SrAs3OsAuSe4 in #9 by ML-r²SCAN -> ΔEf -0.55 eV per atom
Sc5Se6Ge2 in #212 by ML-r²SCAN+rVV10 -> ΔEf -1.57 eV per atom
Ta36AgSi17C18 in #187 by ML-r²SCAN -> ΔEf -0.55 eV per atom
CuNi15Hf16As32 in #87 by ML-r²SCAN -> ΔEf -0.75 eV per atom
Zr2CN in P4/mmm by ML-r²SCAN -> ΔEf -1.52 eV per atom
Y2Cu2Zr3O8 in #12 by ML-r²SCAN -> ΔEf -3.03 eV per atom
Hf16Ga4BiAs3 in #31 by ML-r²SCAN+rVV10 -> ΔEf -0.60 eV per atom
InMgCl2F2 in Cmmm by ML-r²SCAN -> ΔEf -2.42 eV per atom
Ti3Pt3Pb8 in #115 by ML-r²SCAN -> ΔEf -0.25 eV per atom
HfMoAl6 in C222 by ML-r²SCAN -> ΔEf -0.34 eV per atom
As2SiO5 in #2 by ML-HSE -> ΔEf -1.80 eV per atom
V4C2SbAs in #187 by ML-r²SCAN -> ΔEf -0.49 eV per atom